# Machine-learning estimates for real and hypothetical materials

ML-r²SCAN run on amorphous Ta46Zr40Ge14 (remark: a learned potential made the glass; the modulus is about 15% above a fully relaxed glass's) finished: Young's modulus = 108 GPa
ML-r2SCAN+rVV10 run on Ag2MgGeSeS3 [P1], (010) surface finished: surface energy = 0.54 J/m²
ML-r²SCAN run on KBeAcF6 [P21/m], (10-1) surface finished: surface energy = 0.46 J/m²
ML-r²SCAN run on MgAl2GeAs4 [I-42m] finished: shear modulus = 36.1 GPa